At the ML-r2SCAN+rVV10 level, BeCd2GeS5 in R3 (remark: without LO-TO splitting) shows a top zone-centre optical mode of 564 cm⁻¹.

According to ML-r2SCAN+U, In3CuO7 in P3m1 (remark: without LO-TO splitting) has a top zone-centre optical mode of 725 cm⁻¹.

At the ML-r2SCAN+U level, SrAlTaO5 in C2/c (remark: without LO-TO splitting) shows a top zone-centre optical mode of 937 cm⁻¹.

According to ML-r2SCAN+rVV10, Si7SnHg8Sb16 in I-42d (remark: without LO-TO splitting) has a top zone-centre optical mode of 362 cm⁻¹.

At the ML-r2SCAN level, Sr4Ca2P2PtO12 in C2/c (remark: without LO-TO splitting) shows a top zone-centre optical mode of 1036 cm⁻¹.

At the ML-r2SCAN level, Cu2MgAg3S8 in R-3m (remark: without LO-TO splitting) shows a top zone-centre optical mode of 383 cm⁻¹.

According to ML-r2SCAN+U, CsCa3V3SbP8O32 in I41md (remark: without LO-TO splitting) has a top zone-centre optical mode of 1266 cm⁻¹.

According to ML-r2SCAN, Ca3LaNi8Ge2As6 in P4/nmm (remark: without LO-TO splitting) has a top zone-centre optical mode of 283 cm⁻¹.

According to ML-r2SCAN+rVV10, Sm2US5 in Pnma (remark: without LO-TO splitting) has a top zone-centre optical mode of 347 cm⁻¹.

According to ML-r2SCAN+rVV10, Pd2TeSeS2 in P3m1 (remark: without LO-TO splitting) has a top zone-centre optical mode of 333 cm⁻¹.

At the ML-r2SCAN level, ScNiIn5 in P4/mmm (remark: without LO-TO splitting) shows a top zone-centre optical mode of 207 cm⁻¹.

According to ML-r2SCAN+U, GdCrTeO6 in P-31c (remark: without LO-TO splitting) has a top zone-centre optical mode of 739 cm⁻¹.

According to ML-r2SCAN, BaMgSiO4 in P63 (remark: without LO-TO splitting) has a top zone-centre optical mode of 1002 cm⁻¹.

According to ML-r2SCAN, KGd(CO3)2 in C2/c (remark: without LO-TO splitting) has a top zone-centre optical mode of 1558 cm⁻¹.

According to ML-r2SCAN+rVV10, SrHgS2 in R-3m (remark: without LO-TO splitting) has a top zone-centre optical mode of 396 cm⁻¹.

At the ML-r2SCAN level, La3S4 in C2/m (remark: without LO-TO splitting) shows a top zone-centre optical mode of 272 cm⁻¹.

According to ML-r2SCAN, Ca2PdIrO6 in C2/m (remark: without LO-TO splitting) has a top zone-centre optical mode of 705 cm⁻¹.

According to ML-HSE06, Zr3TiNb4O12As4 in Cm (remark: without LO-TO splitting) has a top zone-centre optical mode of 778 cm⁻¹.

According to ML-HSE06, GePO3N in Pca21 (remark: without LO-TO splitting) has a top zone-centre optical mode of 1295 cm⁻¹.

According to ML-r2SCAN, ScW2 in Fd-3m (remark: without LO-TO splitting) has a top zone-centre optical mode of 264 cm⁻¹.

At the ML-r2SCANh level, RbNaSeO4 in P63 (remark: without LO-TO splitting) shows a top zone-centre optical mode of 917 cm⁻¹.

At the ML-r2SCAN level, half-Heusler HoNiSb (remark: without LO-TO splitting) shows a top zone-centre optical mode of 176 cm⁻¹.

According to ML-r2SCAN, Li2CaP2O7 in P1 (remark: without LO-TO splitting) has a top zone-centre optical mode of 1171 cm⁻¹.

According to ML-r2SCAN, SrSi2 in Pnma (remark: without LO-TO splitting) has a top zone-centre optical mode of 485 cm⁻¹.

At the ML-r2SCAN level, ZnFe2O4 in Fd-3m (remark: without LO-TO splitting) shows a top zone-centre optical mode of 661 cm⁻¹.

According to ML-r2SCANh, Ba2Ti6O11N2 in Cm (remark: without LO-TO splitting) has a top zone-centre optical mode of 903 cm⁻¹.

According to ML-r2SCAN+rVV10, ZnAl3AsTe4 in P1 (remark: without LO-TO splitting) has a top zone-centre optical mode of 359 cm⁻¹.

According to ML-r2SCAN, WMoSe2S2 in Pmc21 (remark: without LO-TO splitting) has a top zone-centre optical mode of 439 cm⁻¹.

At the ML-PBE0 level, BaRa7Ga4Nb4O24 in P3m1 (remark: without LO-TO splitting) shows a top zone-centre optical mode of 814 cm⁻¹.

According to ML-r2SCAN0, Cs2TiF6 in P42/mnm (remark: without LO-TO splitting) has a top zone-centre optical mode of 661 cm⁻¹.

According to ML-r2SCAN, Zn8Co3Cu3Ni2Se16 in P-42m (remark: without LO-TO splitting) has a top zone-centre optical mode of 258 cm⁻¹.

According to ML-r2SCAN+rVV10, K3CeBSe7 in C2/m (remark: without LO-TO splitting) has a top zone-centre optical mode of 742 cm⁻¹.